# Surrogate-model predictions for real and hypothetical materials

When hexagonal Au3Ag6Sc2 in P-62m, hexagonal is calculated with ML-r2SCAN, the average interband dielectric loss factor ε″ over the 800–2500 nm band is 47. When amorphous Si0.53Zn0.47O1.53 is calculated with ML-r²SCAN+rVV10 (remark: a learned potential made the glass), the average bond distance is 1.79 Å. When orthorhombic In3IrSrGe in Imm2, orthorhombic is calculated with ML-r2SCAN, the electronic DOS g(E_F) is 0.35 per eV per atom. We ran ML-r²SCAN shifted to the HSE06 gap on hexagonal GaIn3AlAs5 in P63mc, hexagonal and found that its α at 589 nm (direct transitions only) is 7 per μm.